Learned estimates of DFT results for materials that may not exist (not first-principles results)

Na(110) on ZrSiO4(100) (zircon structure) was studied in ML-r²SCAN+rVV10 (remark: this method failed a lab check), where its work of adhesion (capped at twice the metal surface energy) equals 0.53 J m⁻².
the interface between Al(001) and TaN-ended Ta2N(10−11) (ε-Fe2N structure) was studied in ML-r²SCAN+rVV10 (remark: this method failed a lab check), where its work of adhesion (capped at twice the metal surface energy) equals 2.36 J m⁻².
Within ML-r²SCAN+rVV10, the interface between Rh(001) and K-ended KMgF3(001) (cubic perovskite structure) (remark: this method failed a lab check) is found to have a work of adhesion (capped at twice the metal surface energy) of 0.399 J m⁻².
Pb(001) on CeO2(110) (fluorite structure) was studied in ML-r²SCAN+rVV10 (remark: this method failed a lab check), where its work of adhesion (capped at twice the metal surface energy) equals 0.75 J m⁻².
CoAl(110) on KTaO3(110) (cubic perovskite structure) was studied in ML-r²SCAN+rVV10 (remark: this method failed a lab check), where its work of adhesion (capped at twice the metal surface energy) equals 1.14 J m⁻².
the interface between Sr(111) and LaAlO3(10−14) (rhombohedral perovskite structure) was studied in ML-r²SCAN+rVV10 (remark: this method failed a lab check), where its work of adhesion (capped at twice the metal surface energy) equals 0.86 J m⁻².
Within ML-r²SCAN+rVV10, the interface between Rh(001) and CoO-ended PtCoO2(01−11) (delafossite structure) (remark: this method failed a lab check) is found to have a work of adhesion (capped at twice the metal surface energy) of 3.00 J m⁻².
the interface between Al(111) and ScB2(10−11) (aluminium diboride structure) was studied in ML-r²SCAN+rVV10 (remark: this method failed a lab check), where its work of adhesion (capped at twice the metal surface energy) equals 2.10 J m⁻².
Within ML-r²SCAN+rVV10, the interface between Rh(001) and LiYF4(101) (scheelite structure) (remark: this method failed a lab check) is found to have a work of adhesion (capped at twice the metal surface energy) of 0.61 J m⁻².
AgMg(110) on ZrO2(101) (tetragonal zirconia structure) was studied in ML-r²SCAN+rVV10 (remark: this method failed a lab check), where its work of adhesion (capped at twice the metal surface energy) equals 1.01 J m⁻².
Within ML-r²SCAN+rVV10, the interface between Sr(001) and Nb2C(01−11) (anti-CdI2 structure) (remark: this method failed a lab check) is found to have a work of adhesion (capped at twice the metal surface energy) of 0.83 J m⁻².
Be(0001) on Mo-ended MoC(0001) (tungsten carbide structure) was studied in ML-r²SCAN+rVV10 (remark: this method failed a lab check), where its work of adhesion (capped at twice the metal surface energy) equals 4.08 J m⁻².